Machine-learning estimates, not calculations

ZnO, (Fe_{Zn} + Li_{Zn}) complex
functional: estimated HSE06
binding energy for neutral pair from neutral constituents (energy cost of separating the pair): 2.25 eV

A-La2O3, (Fe_{La} + Ga_{La}) complex
functional: ML-estimated HSE06
binding energy for neutral pair from neutral constituents (energy cost of separating the pair): 0.19 eV

InGaZnO4 [P2/m], Ca on Zn's site next to F on O's site, an ordered alloy
functional: ML-HSE06
binding energy for n-type limit, EF = Ec (energy cost of separating the pair): 0.18 eV

Si, (Al_{Si} + Pd_{Si}) complex
functional: surrogate HSE06
binding energy for neutral pair from neutral constituents (energy cost of separating the pair): 1.27 eV

monoclinic HfO2 [P21/c], Mo on Hf's site next to Y on Hf's site
functional: surrogate HSE06
binding energy for neutral pair from neutral constituents (energy cost of separating the pair): 3.08 eV

GaAs, (Ge_{Ga} + Mg_{Ga}) complex
functional: ML-HSE06
binding energy for neutral pair from neutral constituents (energy cost of separating the pair): 1.64 eV

α-SnO [P4/nmm], interstitial Li next to interstitial vanadium (V, which isn't a vacancy)
functional: ML-HSE06
binding energy for neutral pair from neutral constituents (energy cost of separating the pair): 0.09 eV

baddeleyite (ZrO2), (Hf_{Zr} + I_{O}) complex
functional: estimated HSE06
binding energy for neutral pair from neutral constituents (energy cost of separating the pair): 0.14 eV

AlN, (Fe_{i} + Li_{i}) complex
functional: surrogate HSE06
binding energy for neutral pair from neutral constituents (energy cost of separating the pair): 0.65 eV

zinc-blende SiGe, (As_{Si} + Mg_{Ge}) complex, ordered alloy phase
functional: ML-predicted HSE06
binding energy for As_{Si}^• + Mg_{Ge}′′ ⇌ (As_{Si}-Mg_{Ge})′ (energy cost of separating the pair): 1.2 eV

tungstenite (WS2) [No. 194], (Te_{S} + Ti_{W}) complex
functional: surrogate HSE06
binding energy for Te_{S}^× + Ti_{W}′′ ⇌ (Te_{S}-Ti_{W})′′ (energy cost of separating the pair): 0.08 eV

BN [F-43m], As on B's site next to interstitial Fe
functional: ML-predicted HSE06
binding energy for neutral pair from neutral constituents (energy cost of separating the pair): 1.27 eV

alpha-Al2O3 [No. 167], (Sr_{Al} + Cl_{i}) complex
functional: estimated HSE06
binding energy for Sr_{Al}′ + Cl_{i}^× ⇌ (Sr_{Al}-Cl_{i})′ (energy cost of separating the pair): 0.64 eV

wurtzite BeO [P63mc], C on O's site next to interstitial H
functional: estimated HSE06
binding energy for C_{O}′ + H_{i}^• ⇌ (C_{O}-H_{i})^× (energy cost of separating the pair): 3.58 eV

quartz (SiO2) [No. 154], (As_{O} + Va_{O}) complex
functional: ML-estimated HSE06
binding energy for p-type limit, EF = Ev (energy cost of separating the pair): -1.39 eV

beta-Si3N4 [No. 176], (Li_{Si} + P_{N}) complex
functional: ML-estimated HSE06
binding energy for Li_{Si}^× + P_{N}^• ⇌ (Li_{Si}-P_{N})^• (energy cost of separating the pair): 5.25 eV